Surrogate-model predictions

{"compound": "4H-SiC", "space_group": "P63mc", "system": "Cl on C's site next to Na on C's site", "method": "ML-estimated HSE", "binding energy E_b (energy released on pairing) for Cl_C^{3+} + Na_C^{0} ⇌ (Cl_C–Na_C)^{3+} [eV]": 1.09}
{"compound": "m-HfO2", "system": "In_Hf-Nb_Hf associate", "method": "surrogate HSE", "binding energy E_b (energy released on pairing) for In_Hf^{0} + Nb_Hf^{+} ⇌ (In_Hf–Nb_Hf)^{+} [eV]": 0.12}